Estimates for ideal, clean interfaces

formula; method; remark; ideal work of separation [J m-2]
cubic MgTe2 (110) on hexagonal CaIn2P2 (0001); surrogate r2SCAN+rVV10; -; 1.17
tetragonal CuAl2 (110) on cubic CsPbCl3 (100); surrogate r2SCAN+rVV10; this method failed a lab check: work of separation; 0.86
P63/mmc MoS2(0001) on R-3m TlBiTe2(01-12); surrogate r2SCAN+rVV10; -; 0.23
tetragonal V8N (110) on hexagonal AgCoO2 (10-10); surrogate r2SCAN+rVV10; this method failed a lab check: work of separation; 4.13
bcc W (111) on tetragonal Ir3Si (001); surrogate r2SCAN+rVV10; -; 5.98
ZrC (110)/Pt (111) interface; surrogate r2SCAN+rVV10; this method has passed no lab check, and failed one on pairs that react; 4.92
tetragonal MoO2 (001) on tetragonal Mo5Si3 (100); surrogate r2SCAN+rVV10; -; 3.04
Fm-3m HfC(100) on Fm-3m CrN(100); surrogate r2SCAN+rVV10; this method failed a lab check: work of separation; 1.49
CsCl-type LiTl (110) on cubic CaTe (100); surrogate r2SCAN+rVV10; this method failed a lab check: work of separation; 0.49
Td-WTe2 (001) on tetragonal HfO2 (101); surrogate r2SCAN+rVV10; this method failed a lab check: work of separation; 0.45
orthorhombic Ir2Si (001) on L12 ScRh3 (100); surrogate r2SCAN+rVV10; -; 4.22
orthorhombic VB (010) on cubic NdSe (100); surrogate r2SCAN+rVV10; -; 2.76
cubic LaPt2 (110) on cubic CoAl (110); surrogate r2SCAN+rVV10; -; 3.25
hcp Tl (10-10) on monoclinic MoO2 (10-1); surrogate r2SCAN+rVV10; -; 0.75
trigonal MgBr2 (0001) on hexagonal Li3As (10-10); surrogate r2SCAN+rVV10; -; 0.22
hexagonal Re (10-10) on β′-NbRu (110); surrogate r2SCAN+rVV10; -; 5.37
hexagonal SrPd5 (10-10) on orthorhombic ZrSi (001); surrogate r2SCAN+rVV10; -; 4.07
orthorhombic CaBr2 (010) on rhombohedral RbIO3 (11-20); surrogate r2SCAN+rVV10; -; 0.68
trigonal Sb2Te (0001) on aragonite-type LaBO3 (011); surrogate r2SCAN+rVV10; this method failed a lab check: work of separation; 0.29
cubic ScAl3 (110) on hexagonal InGaO3 (11-20); surrogate r2SCAN+rVV10; this method failed a lab check: work of separation; 2.67
tetragonal Mo5Ge3 (110) on monoclinic MgWO4 (010); surrogate r2SCAN+rVV10; this method failed a lab check: work of separation; 0.98
orthorhombic Hf3AlN (010) on bcc Mo (110); surrogate r2SCAN+rVV10; -; 4.92
Fm-3m Ag(100) on R-3m RbDyS2(0001); surrogate r2SCAN+rVV10; this method failed a lab check: work of separation; 0.3
hexagonal YB2 (10-11) on monoclinic NbSe3 (001); surrogate r2SCAN+rVV10; -; 1.76